| Compound | Method | Remark | Young's modulus [GPa] |
|---|---|---|---|
| amorphous Al64In30Zr6 oxide | ML-r2SCAN+rVV10 | a learned potential made the glass | 136 |
| melt-quenched amorphous bismuth lead niobium tungsten oxide (Pb/(Bi+Pb+Nb+W) = 0.11, Nb/(Bi+Pb+Nb+W) = 0.09, W/(Bi+Pb+Nb+W) = 0.06) | ML-r2SCAN+rVV10 | a learned potential made the glass | 40.5 |
| amorphous Al60Y26Si14 oxynitride with 70% N | ML-r2SCAN+rVV10 | a learned potential made the glass | 171 |
| amorphous Ba68Mg21Hf11 oxide | ML-r2SCAN+rVV10 | a learned potential made the glass | 50.0 |
| melt-quenched amorphous As–Te–Se (8 at.% As, 80 at.% Te and 12 at.% Se) | ML-r2SCAN+rVV10 | a learned potential made the glass | 18.3 |
| amorphous Ga6Ge3S41Te50 | ML-r2SCAN+rVV10 | a learned potential made the glass | 19.1 |
| melt-quenched amorphous SiBCN (atomic ratio Si:B:C:N = 8:9:77:6, 3.133 g/cm3) | ML-r2SCAN+rVV10 | a learned potential made the glass | 552 |
| melt-quenched amorphous indium zirconium aluminum oxide (Zr/(In+Zr+Al) = 0.12, Al/(In+Zr+Al) = 0.1) | ML-r2SCAN+rVV10 | a learned potential made the glass | 113 |
| melt-quenched amorphous zinc germanium oxide (Ge/(Zn+Ge) = 0.08) | ML-r2SCAN+rVV10 | a learned potential made the glass | 86 |
| melt-quenched amorphous tin zinc gallium oxide (Zn/(Sn+Zn+Ga) = 0.21, Ga/(Sn+Zn+Ga) = 0.2) | ML-r2SCAN+rVV10 | a learned potential made the glass | 123 |
| melt-quenched amorphous lanthanum hafnium zirconium silicon oxide (Hf/(La+Hf+Zr+Si) = 0.29, Zr/(La+Hf+Zr+Si) = 0.18, Si/(La+Hf+Zr+Si) = 0.11) | ML-r2SCAN+rVV10 | a learned potential made the glass | 102 |
| amorphous Si64H36 at 2.001 g/cm³ | ML-r2SCAN+rVV10 | a learned potential made the glass | 69 |
| a-Ga–Ti–B (72 at.% Ga, 20 at.% Ti and 8 at.% B) | ML-r2SCAN meta-GGA | a learned potential made the glass; the modulus is about 15% above a fully relaxed glass's | 95 |
| melt-quenched amorphous silicon barium hafnium oxide (Ba/(Si+Ba+Hf) = 0.27, Hf/(Si+Ba+Hf) = 0.03) | ML-r2SCAN+rVV10 | a learned potential made the glass | 57 |
| melt-quenched amorphous As–Te–Se (34 at.% As, 22 at.% Te and 44 at.% Se) | ML-r2SCAN+rVV10 | a learned potential made the glass | 16.0 |
| melt-quenched amorphous Ge–P–S (44 at.% Ge, 7 at.% P and 49 at.% S) | ML-r2SCAN+rVV10 | a learned potential made the glass | 33.2 |
| melt-quenched amorphous Si:H (65 at.% H, 1.882 g/cm3) | ML-r2SCAN+rVV10 | a learned potential made the glass | 51.2 |
| melt-quenched amorphous La–Au–N (54 at.% La, 11 at.% Au and 35 at.% N) | ML-r2SCAN meta-GGA | a learned potential made the glass; the modulus is about 15% above a fully relaxed glass's | 46.7 |
| melt-quenched amorphous Ga–Se–S (18 at.% Ga, 18 at.% Se and 64 at.% S) | ML-r2SCAN+rVV10 | a learned potential made the glass | 17.5 |
| melt-quenched amorphous Sb–Te–Se (30 at.% Sb, 19 at.% Te and 51 at.% Se) | ML-r2SCAN+rVV10 | a learned potential made the glass | 20.0 |
| melt-quenched amorphous In–Si–Te–Se (41 at.% In, 35 at.% Si, 17 at.% Te and 7 at.% Se) | ML-r2SCAN+rVV10 | a learned potential made the glass | 47.9 |
| a-Fe–Co–B (38 at.% Fe, 28 at.% Co and 34 at.% B) | ML-r2SCAN meta-GGA | a learned potential made the glass; the modulus is about 15% above a fully relaxed glass's | 212 |
| melt-quenched amorphous BMgSiON (31.9 at.% B, 10 at.% Mg, 3.7 at.% Si, 32.6 at.% O and 21.7 at.% N) | ML-r2SCAN+rVV10 | a learned potential made the glass | 86 |
| amorphous Ge17Se51Te32 | ML-r2SCAN+rVV10 | a learned potential made the glass | 15.8 |